Predictions of a model fitted to DFT for real and hypothetical materials (not simulated directly)

With ML-DFT (r2SCAN), we obtain for a neutral iron monovacancy in tetragonal Rh₂Fe [I4₁/amd] (under iron-rich conditions) a formation energy of 2.1 eV.
Calculations on a neutral cobalt monovacancy in tetragonal Co₄Hf₄Ge₇ [I4/mmm] (under cobalt-rich conditions) with ML-DFT (r2SCAN) yield a formation energy of 1.0 eV.
Calculations on a neutral tantalum monovacancy in tetragonal Bi₆TaLaO₁₃ [I4₁/amd] (under tantalum-rich conditions) with ML-DFT (r2SCAN) yield a formation energy of 14.4 eV.
Calculations on a neutral francium monovacancy in tetragonal Zn₄FrP₃ [P4/mmm] (under francium-rich conditions) with ML-r2SCAN+rVV10 yield a formation energy of 2.2 eV.